ordered Mg0.5Zn0.5Te (No. 122), (001) surface plane by ML-r2SCAN+rVV10 => E_vac − E_VBM 5.83 eV